These calculated values have been blurred a little, so none is exact

| Compound | Space group | System | Functional | (0/2−) thermodynamic transition level above the valence band edge [eV] |
|---|---|---|---|---|
| HfO2 | Pca21 | F on O's site next to Sc on Hf's site | approximate HSE06 hybrid DFT | 5.24 |